Estimates, from a fitted model

# ML-estimated bandgap [electron-volts]; ML-estimated enthalpy of formation [eV/atom]; ML-estimated thermal conductivity [W/(m K)]; ML-estimated highest zone-center phonon frequency [cm^-1]; ML-estimated bulk modulus [gigapascals]
Zn2PCl 2.7, -0.79, 3.04, 359, 46
Ag2Sn2Se5 0.8, -0.33, 0.498, 206, 49
Zn0.08Cu0.92O 1.6, -0.84, 3.99, 609, 130
CeBi2BrO4 1.9, -2.15, 1.61, 547, 72
K5H7S3.68N0.32O18 5.8, -1.62, 1.13, 2832, 22
orthorhombic CaSe0.1S0.9 (Pnma, #62) 4.2, -2.45, 7.7, 283, 61
Cu3Nb2O2(PO4)4 2.7, -2.23, 3.31, 1232, 58
Zn3Co14Cu3O26 1.2, -1.30, 7.2, 676, 210